Approximate values: calculated results with some random noise added.

With the approximate HSE06 functional, the segregation energy (from the interior of Al0.5Ga0.5As) for an interstitial hydrogen atom at the interface of Al0.5Ga0.5As grown on (001)-oriented GaAs (incorporated dose: 1.56x10^14 at/cm2) works out to about 0.1 eV.
Our approximate r2SCAN estimate of the binding energy (positive if they attract) (C_O(-2) + W_Hf(+2) → C_O–W_Hf(0)) for a W-for-Hf substitution complexed with a C-for-O substitution (W(Hf)–C(O)) in HZO (Pc, ordered mixed crystal) is about 2.76 eV.
Entry for K(i) migration in zinc-blende ZnSe (+1 charge state): approximate r2SCAN migration barrier (in all three dimensions) = about 0.4 eV.
Here the work of separation for Ti8C5 (0001) (R-3m) on top of Ta4AlC3 (0001) (P63/mmc) is given by approximate r2SCAN+rVV10 as 5.66 J/m².
For an interstitial H atom complexed with an O monovacancy (H(i)–V(O)) in HZO (Pc, ordered mixed crystal) (remark: the atom fills the vacancy), we find the approximate HSE06 transition level above valence band (+1/-1) to be 5.2 eV.
Approximate HSE06 puts the transition level above valence band (+1/0) for a Sc-for-Si substitution complexed with an As-for-Si substitution (Sc(Si)–As(Si)) in 4H-silicon carbide at about -0.29 eV.
The value we adopt for the approximate HSE06 energy relative to the main interface site (in place of Ge, in the first atomic layer of Ge) of Al in place of Ge at the interface of GaAs on Ge(110) (1.46×10¹⁴ per cm²) is 0.0 eV.
For Hf on In's site next to interstitial F in InGaZnO4 (P2/m, an ordered alloy) (remark: Hf_In–F_i can rearrange into a lower defect; F_i can rearrange into a lower defect), we find the approximate HSE06 binding energy (positive if they attract) (between neutral defects) to be about 2.1 eV.
Next is an O self-interstitial (O(i)) in monoclinic zirconia (P21/c), where approximate r2SCAN puts the metastable transition level above valence band (-1/-2) at 0.95 eV.
If approximate r2SCAN with hybrid band edges is used for the amorphous Ti0.7Ca0.3O1.7/4H-SiC interface (remark: a learned potential made the glass; this method failed a lab check: barrier for electrons), the resulting electron barrier is about -0.41 eV.
Property: metastable transition level below conduction band (+3/+2); system: C on O's site next to interstitial H in HfZrO4 (Pc, an ordered alloy); approximate HSE06 value: 2.6 eV.
The transition level below conduction band (0/-1) that approximate HSE06 assigns to a S monovacancy (V(S)) in molybdenite (molybdenum disulfide) (P63/mmc) is 0.83 eV.
